Surrogate-model predictions

| Crystal | Space group | System | Theory | Remark | Result |
|---|---|---|---|---|---|
| sinoite (Si2N2O) | - | indium on the silicon site next to sulfur substituting for oxygen | ML-HSE06 | shallow levels aren't counted | transition level above valence band (+2/+1) 0.76 eV |
| rock-salt MgO | - | Te on O's site next to interstitial Cu | ML-predicted HSE06 | shallow levels aren't counted | E(+2/+1) − E_VBM 2.49 eV |
| InGaZnO4 | P2/m | Fe on Ga's site next to a vacancy of Ga, an ordered alloy | estimated HSE06 | shallow levels aren't counted | transition level above valence band (-2/-3) 1.87 eV |
| diamond cubic elemental silicon | - | complex of a vacancy and an interstitial vanadium atom | ML-predicted HSE06 | shallow levels aren't counted | (0/-1) CTL above the VBM 0.76 eV |
| zircon-type HfSiO4 | - | B_Si substitutional defect next to the W_Hf substitutional defect | ML-predicted HSE06 | shallow levels aren't counted | transition level above valence band (-2/-3) 6.59 eV |
| β-Si3N4 | - | La_Si-V_N pair | ML-HSE06 | shallow levels aren't counted | transition level above valence band (+2/0) 1.34 eV |
| zinc-blende InP | - | Ti substituting for In next to interstitial H | estimated HSE06 | shallow levels aren't counted | transition level for +2/+1 relative to the VBM 0.57 eV |
| wurtzite BeO | - | single Na interstitial paired with an interstitial Na atom at nearest-neighbour distance | ML-HSE06 | shallow levels aren't counted | transition level above valence band (0/-2) 9.29 eV |